Rough figures, taken from calculations and perturbed at random.

The value we adopt for the approximate HSE06 with spin–orbit coupling electron barrier height shift of a-Ti0.33(Si,Ge)0.67/Si0.5Ge0.5 interface model 3 with P_Ge in plane 2 (site 4, first shell of 2 Ge and 2 Si) is about -0.6 eV.
The value we adopt for the approximate r²SCAN+rVV10 with HSE06 band edges conduction-band offset (BiOCl minus ZnPS3) of a BiOCl/ZnPS3 heterobilayer is about -1.52 eV.
With approximate DFT-HSE06, the E_bind for E_F at midgap (positive = bound) for a C-for-O substitution adjacent to a Ge-for-Ga substitution in beta-Ga2O3 is 0.06 eV.
Note on a HfNI/MoSe2 heterobilayer (remark: this method failed a lab check: barrier for holes): valence-band offset (MoSe2 minus HfNI) with approximate r²SCAN+rVV10 with HSE06 band edges is -0.5 eV.
The ΔE_seg (AlAs bulk → interface) that approximate DFT-r2SCAN assigns to the AlAs/GaAs(001) heterojunction with an interfacial Cu interstitial (0.78×10¹⁴ per cm²) is about 0.05 eV.
The entry for migration of the O_N–V_N pair in wurtzite GaN (+2 charge state) (remark: The guest and the vacancy have formal charges of one sign, so they may repel, and be kept together only by the definition) records the approximate DFT-HSE06 E_mig within the (0 0 1) plane as 4.5 eV.
The highest saddle-point energy for solute jumps that approximate DFT-r2SCAN assigns to migration of the Si_In–V_In pair in bixbyite In2O3 (-2 charge state) is about 1.6 eV.
